Estimates, from a fitted model

# ML-estimated melting point T_m [kelvins]; ML-estimated enthalpy of formation ΔH_f [eV/atom]; ML-estimated thermal conductivity κ [W/(m K)]; ML-estimated highest phonon frequency [cm⁻¹]; ML-estimated modulus of rigidity [GPa]
KTe2 = 753, -0.62, 0.81, 170, 8.0
La2Pd = 1081, -0.58, 3.69, 133, 13.8
Sr6B4Rh5Pb2 = 1391, -0.48, 6.0, 603, 33.7
MoH2O4 = 584, -1.53, 2.44, 2399, 16.2
Cs5O3 = 816, -1.21, 1.05, 386, 6.5
Rb3TbCl6 = 1073, -2.42, 0.86, 264, 7.7
ZrSe = 2230, -1.45, 6.3, 221, 66
Ca2ScGa6 = 1240, -0.53, 21.5, 251, 38.2
Hf2Zn17 = 1157, -0.20, 28.7, 246, 55
P21/c Tl2CaP2O6 = 1091, -2.31, 1.20, 1050, 22.0
Rb2Sc8O13 = 2275, -3.61, 4.36, 735, 66
ZrZn3 = 1393, -0.36, 39.5, 222, 54
Cu5Ge2Te7 = 919, -0.15, 4.41, 215, 21.7
Al6Ca = 1061, -0.16, 47.3, 363, 31.2
Cs2Yb2As2Se9 = 974, -1.05, 0.65, 286, 10.0
GdInSe3 = 1324, -1.37, 0.86, 219, 22.7